Surrogate-model predictions for known or invented materials (not first-principles results)

PbFCl-type lanthanum sulfofluoride | ML-HSE06 | high-frequency dielectric constant: 4.91
Y<sub>4</sub>Pt<sub>3</sub> (R-3, rhombohedral), (10-14) slab | an ML model of the study of adsorption in HSE06+D4 (starting from r2SCAN's structures) | CO adsorption energy (HSE06+D4): -2.41 eV
I4/mmm Ba3In2O6(001) on F-43m ZnTe(100), fit 2 | ML-r2SCAN+rVV10 (remark: this method failed a lab check) | work per unit area to separate the interface into two free surfaces: 0.83 J/m2
1L-HfS<sub>2</sub> contacted by aluminum(111) | ML-r2SCAN+rVV10 with HSE06 band edges (remark: this method failed a lab check) | E<sub>c</sub> − E<sub>F</sub> at the interface: 0.28 eV